Estimates, from a fitted model

For each compound: ML-estimated fundamental gap [eV]; ML-estimated shear modulus [GPa]; ML-estimated thermal conductivity [W/(cm K)]; ML-estimated formation enthalpy [eV/atom]
AlSbSe3 = 1.6 13.0 0.0098 -0.62
Ba3Sr2Si2N6 = 2.4 31.5 0.0160 -1.1
cubic Pb0.4Eu0.6Te0.45Se0.35S0.2 (Fm-3m, cubic) = 0.9 22.8 0.0070 -1.5
monoclinic As3PtSi3 (Cm, monoclinic) = 1.0 58 0.065 -0.36
Ba2As1.58Sb0.42S5 = 2.0 16.4 0.0069 -1.2
Ba3H12O12Ti2 = 4.4 20.9 0.0119 -1.9
Ce1.57Bi0.43Ru2O6.94 = 0.50 66 0.0230 -2.2
orthorhombic Eu2O18Se5V3 (Pnma, orthorhombic) = 2.4 31.9 0.0188 -1.9